All results below come from a machine-learned surrogate that estimates what the named method would give; none is a calculation or measurement. Some random noise has been added.

Going by surrogate HSE06, the pairwise binding energy for the nearest-neighbour configuration of vanadium on the Zn sublattice and the V_Zn defect in wurtzite ZnO (remark: all defects neutral) should be about 4.28 eV.
For the neutral-pair binding energy (positive when the pair is more stable than its separate neutral parts) for a defect pair in wurtzite BeO with W at an interstitial site next to Zr at an interstitial site, the surrogate HSE06 value is 0.23 eV.
According to surrogate HSE06, the neutral complex binding energy for substitutional P on the S site and Cu substituting for W on neighbouring sites in WS2 (P63/mmc) equals 0.48 eV.
The surrogate HSE06 data give the binding energy (cost of moving the two defects far apart, all species neutral) for the nearest-neighbour configuration of substitutional Pd on the Ga site and substitutional Sb on the Ga site in GaAs as 1.28 eV.
Surrogate HSE06 | the 1NN complex of interstitial Pd with the Cd-on-In substitution in In2O3 | binding energy (separated minus paired, all defects neutral) | 2.5 eV
Checked the surrogate HSE06 neutral-state binding energy for the 1NN complex of C occupying one Hf site with a single Nb atom replacing Hf in monoclinic HfO2 and got 1.2 eV.
The surrogate HSE06 data give the neutral binding energy (referenced to the two isolated neutral defects, positive if pairing is favoured) for the first-neighbour pair formed by interstitial vanadium and one Si atom in place of a host O atom in cuprite Cu2O as 1.4 eV.
The short answer is that the surrogate HSE06 defect-pair binding energy (all species neutral, positive for attraction) for monolayer WSe2 containing an added Mo atom on top of the layer and the Pd_W substitutional defect as nearest neighbours is about 5.0 eV.
Surrogate HSE06 puts the association energy (energy released on pairing, with all species neutral) for substitutional As on the Ga site and a single N interstitial in adjacent positions in the GaSb (F-43m) lattice at about 1.2 eV.
For the Be_W substitutional defect in the first coordination shell of vanadium at a site normally held by W in monolayer WSe2, the surrogate HSE06 defect binding energy (pair and separate parts all uncharged, positive means bound) is 0.9 eV.
